Please note that all values here are machine-learned estimates of the indicated method's results, not actual calculations or measurements. Some random noise has been added.

Method: ML-predicted DFT-HSE06; property: Eb (neutral pair from neutral constituents, positive = bound); structure: P on O's site next to interstitial Cu in theta-Al2O3 (C2/m); value: 4.1 eV.
Within the ML-predicted DFT-r2SCAN approximation, the segregation energy per dopant atom for the Zn_i defect at the buried interface of IrSi-covered Si(110) (remark: an idealized interface) takes the value -2.0 eV.
Next is O on Ge's site next to interstitial Zn in zinc-blende SiGe (F-43m, an ordered alloy), where ML-predicted DFT-HSE06 puts the binding energy (positive if they attract) (between neutral defects) at 3.0 eV.
Evaluating the complex binding energy (neutral pair from neutral constituents, positive = bound) for Ru_i–Hf_i in diamond cubic silicon with ML-predicted DFT-HSE06 gives 0.72 eV.
With ML-predicted DFT-HSE06, the complex binding energy (neutral defects, positive if bound) for the S_{i}-Hf_{i} complex in β-Si3N4 (P6_3/m) is 5.2 eV.
Estimated dopant segregation energy for substitutional Se on the Ge site where Pt₂Sn₃ (relaxed from COD 1522860) meets Ge(110) (remark: an idealized interface) (ML-predicted DFT-r2SCAN): about -2.57 eV.
ML-predicted DFT-r2SCAN puts the segregation energy per dopant atom for Mg occupying one Si site at the SiGe(100) face beneath a layer of BeCu (remark: an idealized interface) at about -1.53 eV.
Checked the ML-predicted DFT-HSE06 binding energy E_b (positive if bound) for neutral defects for a nearest-neighbor Cr_Si–Zn_i pair in diamond cubic Si and got about 3.6 eV.
Our ML-predicted DFT-HSE06 estimate of the binding energy Eb (> 0 is attractive) for neutral pair from neutral constituents for a ruthenium–scandium defect pair (RuGe–ScGe) in zinc-blende SiGe (F-43m, an ordered alloy) is 0.7 eV.
The table lists the ML-predicted DFT-HSE06 binding energy (positive means attraction) for neutral defects for a complex of Cr replacing Zn and Cl replacing Te in zinc-blende ZnTe as 0.5 eV.
For a system consisting of the a-Ta₀.₇La₀.₃O₂.₂/Si(100) heterointerface hosting the Sb_Si substitutional defect (remark: an idealized interface; a learned potential made the glass), the ML-predicted DFT-r2SCAN segregation energy (minimum dopant energy over interface sites minus its energy within the semiconductor) is -0.1 eV.
The predicted binding energy (positive if they attract) (between neutral defects) for the C(O)-H(i) associate in anatase TiO2 (I41/amd), using ML-predicted DFT-HSE06, is 2.9 eV.
Modelling the Au_Si-Ga_Ge complex in zinc-blende Si0.5Ge0.5 (F-43m, No. 216, ordered alloy phase) with ML-predicted DFT-HSE06, one finds that the association energy for neutral pair from neutral constituents (positive means attraction) is 0.80 eV.
Going by ML-predicted DFT-HSE06, the binding energy (positive if they attract) (between neutral defects) for a pair made of a substitutional aluminum dopant and a boron interstitial in germanium should be 0.4 eV.
For a system consisting of the dopant-decorated vacancy Zn2Be2V in diamond-cubic Ge, the ML-predicted DFT-HSE06 total complex binding energy (summed formation energies of the neutral constituents minus that of the neutral cluster) is about 2.8 eV.
